1. (10-12) Au4LaZn6 surface [P-6m2]: ML-r²SCAN r²SCAN adsorption energy of NH3 -0.91 eV